compound, symmetry, theory, 650 nm reflectance [%]
Mo₂Si, No. 194, ML-DFT-r2SCAN, 55
Cu₃AlGa₂, No. 11, ML-DFT-r2SCAN, 67
Pt₂GaAl₃, No. 123, ML-DFT-r2SCAN, 70
BaSr₂Al₂Ta₂, No. 71, ML-DFT-r2SCAN, 50
Tl₂KZnCl₆, No. 225, ML-DFT-r2SCAN, 8
Sn₄Pt₅Ga, No. 123, ML-DFT-r2SCAN, 64
La₃SbP₂, No. 139, ML-r²SCAN+rVV10, 34
SrLaMn₄V₂Mo₄, No. 12, ML-DFT-r2SCAN, 56
Ca₃Mg₃CuZrAl, No. 174, ML-DFT-r2SCAN, 67
V₅Cr₄La, No. 123, ML-DFT-r2SCAN, 53
HfAl₈C₇, No. 166, ML-DFT-r2SCAN, 29
Al₄Ir₅Zn, No. 123, ML-DFT-r2SCAN, 48
ZrTi₆Mn₄AlV₃, No. 44, ML-DFT-r2SCAN, 56
Gd₂Ni₃AlSi₄, No. 143, ML-DFT-r2SCAN, 47
Ni₂GaGe, No. 221, ML-DFT-r2SCAN, 58
Zr₃TiSn₂N₂, No. 38, ML-DFT-r2SCAN, 52
YPtSi, No. 187, ML-DFT-r2SCAN, 65
Er4YAl15, R-3m, ML-DFT-r2SCAN, 60
Ti₅Cr₂Rh₃O₂₀, No. 156, ML-r²SCAN+U, 22
MoFeNiSr, No. 119, ML-DFT-r2SCAN, 54
LiTiPd₆, No. 123, ML-DFT-r2SCAN, 65
InCo₉Pd₂₉Pt₂, No. 164, ML-DFT-r2SCAN, 69
IrGeSe, No. 156, ML-r²SCAN+rVV10, 37
Zr₄PtCu, No. 166, ML-DFT-r2SCAN, 61
NbMnW₂, No. 225, ML-DFT-r2SCAN, 61
Ba2Pt2Zn3, C2/m, ML-DFT-r2SCAN, 58
AlZrSi2, Pmc21, ML-DFT-r2SCAN, 54
Mo2N2F, I4/mmm, ML-DFT-r2SCAN, 38
Zr₆MoNi₅, No. 65, ML-DFT-r2SCAN, 54
HfV₅Rh₂, No. 12, ML-DFT-r2SCAN, 65
SrAu₂ZnAl, No. 119, ML-DFT-r2SCAN, 70
Hf₄Mn₃₂C₃N₉, No. 166, ML-r²SCAN+rVV10, 52